Estimates, from a fitted model

Typical ML-estimated volume per atom of PaH4C3O2Cl4: 15.9 Å³
Typical ML-estimated volume per atom of U8O: 21 Å³